Surrogate-model predictions

Co on interstitial sites carrying total charge +3 in monoclinic HfO2 was studied in estimated r2SCAN, where its rate-limiting migration barrier equals 3.67 eV.